A fitted model's guesses for known or invented materials (not calculations):

Crystal	Space group	Functional	Electron effective mass m* [m_0]
CaLaO(BO3)	Pnma	ML-r2SCAN	0.72
CsGa₃FeCoF₁₅	P1	ML-r²SCAN+U	29
Rb₂LiYBr₆	C2/m	ML-r²SCAN+rVV10	1.80
CaLaGa₃O₇	Cmm2	ML-r2SCAN	0.42
NaBa₂AcTe₄	P2/m	ML-r²SCAN+rVV10	0.44
ScHSe	Pbca	ML-r2SCAN	1.00
Bi₂Pd(TeO₃)₄	P2₁/c	ML-r2SCAN	5.7
CaAs2O6	R3	ML-r2SCAN	0.46